formula; symmetry; theory; electron effective mass m* [m0]
Na4Fe4AsS3O2; No. 139; ML-r²SCAN; 6.1